Calculated results with some random noise added

approximate HSE06 gives a defect pair of an Al vacancy and a H interstitial in 2H-AlN (remark: v_Al can rearrange into a lower defect) a pairing energy (positive = bound) for neutral defects of 5.8 eV.

approximate HSE06 gives a defect pair of C substituting for O and Sr substituting for Hf in HfO2 (No. 29) a pairing energy (positive = bound) for neutral defects of 4.68 eV.

approximate HSE06 predicts that a defect pair of Si substituting for Al and an O vacancy in theta-Al2O3 has a pairing energy (positive = bound) for neutral defects of 1.37 eV.

approximate HSE06 gives a defect pair of Ge substituting for Ga and a Ga vacancy in wurtzite GaN (No. 186) a (0/-1) defect level above the top of the valence band of 1.58 eV.